Q: What does ML-DFT (r2SCAN) give for a Ta4Ag3(103) slab (I4/mmm)?
A: The surface energy γ is 2.05 J/m^2.

Task: estimate the ML-r2SCAN+rVV10 result for an In3Ge(101) slab (P-4m2).
Answer: surface energy γ 0.58 J/m^2